Surrogate-model predictions

Fd-3m PrMg2(111) on P63/mmc Zn(0001) by ML-estimated r2SCAN+rVV10 → separation work 2 J m⁻²
α-Pt2Si (101) on orthorhombic Ge2ON2 (010) by ML-estimated r2SCAN+rVV10 (remark: this method failed a lab check: work of separation) → separation work 1.9 J m⁻²